| compound | symmetry | functional | mean atomic volume [A^3/atom] |
|---|---|---|---|
| Ba2BiSbS6 | C2/m | ML-r2SCAN | 27.1 |